formula, symmetry, system, method, energy of fluorine adsorption with the regularized-restored SCAN (r²SCAN) functional [eV]
LiNb3Co2Rh, P1, (011) surface, ML-DFT (r2SCAN), -2.41